Estimates for ideal, clean interfaces

a film of In (001) (I4/mmm) on LuNbO4 (22-1) (C2/c) was studied in estimated r2SCAN+rVV10 (remark: this method failed a lab check: work of separation), where its work of separation equals 0.58 J/m². Within estimated r2SCAN+rVV10, a film of Y3Ge5 (010) (Fdd2) on ThNi2 (10-10) (P6/mmm) is found to have a work of separation of 3.41 J/m². R-3m Pt3Te4(0001) on Fm-3m Yb(111) was studied in estimated r2SCAN+rVV10, where its work of separation equals 1.67 J/m². Fd-3m LuRh2(110) on R-3m B13C2(01-12) was studied in estimated r2SCAN+rVV10, where its work of separation equals 4.28 J/m². a film of CaTe (100) (Fm-3m) on Ca2PI (0001) (R-3m) was studied in estimated r2SCAN+rVV10, where its work of separation equals 0.19 J/m². a film of PtGe2 (110) (Pnnm) on Co (111) (Fm-3m) was studied in estimated r2SCAN+rVV10, where its work of separation equals 2.79 J/m². Within estimated r2SCAN+rVV10, a film of Ti3InN (100) (Pm-3m) on SrZn2As2 (10-11) (P-3m1) (remark: this method failed a lab check: work of separation) is found to have a work of separation of 1.93 J/m². Within estimated r2SCAN+rVV10, a film of Ta2Se3 (10-1) (P2_1/m) on WC (10-10) (P-6m2) is found to have a work of separation of 0.61 J/m². Within estimated r2SCAN+rVV10, Pnma Sn2S3(001) on R-3m Sr2NBr(10-14) is found to have a work of separation of 0.73 J/m². a film of CaO (100) (Fm-3m) on WO3 (001) (P4/nmm) was studied in estimated r2SCAN+rVV10, where its work of separation equals 0.41 J/m². Within estimated r2SCAN+rVV10, RuAl (110) on top of CaTiO3 (001) (remark: this method failed a lab check: a work of adhesion's change between two substrates) is found to have a work of separation of 1.48 J/m². a film of Cd (10-11) (P6_3/mmc) on NiTe2 (0001) (P-3m1) was studied in estimated r2SCAN+rVV10, where its work of separation equals 0.89 J/m².